Machine-learning estimates, not calculations

| Compound | Space group | System | Functional | Remark | Result |
|---|---|---|---|---|---|
| 4H-silicon carbide | - | Cu_i–Ge_Si pair | surrogate HSE06 | - | Eb (energy released on pairing) for (Ge_Si-Cu_i) (q = +1) from Ge_Si (q = 0) + Cu_i (q = +1) 0.09 eV |
| tetragonal rutile stannic oxide | - | Li_Sn–Ca_Sn pair | ML-estimated HSE06 | - | Eb (energy released on pairing) for (Ca_Sn-Li_Sn) (q = -1) from Ca_Sn (q = -1) + Li_Sn (q = 0) 1.98 eV |
| zinc-blende gallium(III) arsenide | F-43m, #216 | F_i–Si_Ga pair | ML-estimated HSE06 | - | Eb (energy released on pairing) for neutral defects 1.74 eV |
| HZO | Pc, #7 | Cd_Hf–Ca_Hf pair, an ordered alloy | ML-predicted HSE06 | shallow levels aren't counted | ε(−/2−) − Ev 1.26 eV |
| α-gallium(III) nitride | - | Sr_Ga–B_Ga pair | ML-estimated HSE06 | - | Eb (energy released on pairing) for (B_Ga-Sr_Ga) (q = +1) from B_Ga (q = 0) + Sr_Ga (q = +1) 1.07 eV |
| diamond cubic Si | Fd-3m | Te on Si's site next to interstitial Fe | ML-HSE06 | shallow levels aren't counted | Ec − ε(2+/+) 0.58 eV |
| zinc-blende ZnSe | F-43m, #216 | Fe_i–N_Se pair | ML-HSE06 | shallow levels aren't counted | ε(0/−) − Ev 2.13 eV |
| cubic zinc sulphide | - | Li_i–Na_Zn pair | ML-predicted HSE06 | - | Eb (energy released on pairing) for (Na_Zn-Li_i) (q = 0) from Na_Zn (q = -1) + Li_i (q = +1) 0.68 eV |
| alpha-quartz silicon dioxide | - | H_i–Ga_Si pair | ML-HSE06 | - | Eb (energy released on pairing) for Fermi energy at the conduction band edge -0.81 eV |
| monoclinic gallium(III) oxide | - | V_O–Ag_Ga pair | surrogate HSE06 | shallow levels aren't counted | ε(2+/+) − Ev 0.64 eV |
| ZnTe | F-43m | Pd migration by the interstitial mechanism, zinc-blende, charge +2 | surrogate r2SCAN | - | migration barrier 0.69 eV |
| α-SnO | P4/nmm | Te on O's site next to interstitial C | ML-HSE06 | shallow levels aren't counted | Ec − ε(2+/0) 0.12 eV |
| 2H-aluminum nitride | - | V_Al–Na_Al pair | surrogate HSE06 | shallow levels aren't counted | ε(2−/3−) − Ev 2.96 eV |
| zinc-blende cadmium telluride | - | diffusion of interstitial Y, q=+1 | surrogate r2SCAN | - | migration barrier 0.99 eV |
| orthorhombic yttrium trifluoride | - | diffusion of interstitial S, q=-2 | ML-estimated HSE06 | - | migration barrier 1.16 eV |
| CuAu-I ordered GaInAs2 | - | Ca_Ga–As_In pair, an ordered alloy | ML-HSE06 | - | Eb (energy released on pairing) for (As_In-Ca_Ga) (q = 0) from As_In (q = +1) + Ca_Ga (q = -1) 0.56 eV |
| carbon | Fd-3m, #227 | Ge_C–Au_C pair | ML-predicted HSE06 | - | Eb (energy released on pairing) for (Au_C-Ge_C) (q = -2) from Au_C (q = -2) + Ge_C (q = 0) 0.06 eV |
| rutile GeO2 | P42/mnm | Sb on Ge's site next to interstitial Cu | ML-predicted HSE06 | - | Eb (energy released on pairing) for (Sb_Ge-Cu_i) (q = +2) from Sb_Ge (q = +1) + Cu_i (q = +1) -0.29 eV |
| θ-aluminum oxide | C2/m, #12 | Li_i–Si_Al pair | estimated HSE06 | shallow levels aren't counted | ε(2+/0) − Ev 5.24 eV |
| ZB indium(III) phosphide | - | Ti_In–O_P pair | surrogate HSE06 | shallow levels aren't counted | ε(+/0) − Ev 0.95 eV |
| h-BN | P63/mmc | interstitial F next to interstitial F | ML-predicted HSE06 | - | Eb (energy released on pairing) for (F_i-F_i) (q = 0) from F_i (q = -1) + F_i (q = +1) 3.34 eV |
| monoclinic zirconium dioxide | - | diffusion of interstitial N, q=-1 | ML-r2SCAN | - | migration barrier 1.95 eV |
| hafnium orthosilicate | I4_1/amd, #141 | Mn_Hf–Cu_Hf pair | ML-HSE06 | shallow levels aren't counted | ε(2+/+) − Ev 0.2 eV |
| cubic scandia | - | Na_i–Nb_Sc pair | ML-estimated HSE06 | shallow levels aren't counted | ε(0/−) − Ev 5.3 eV |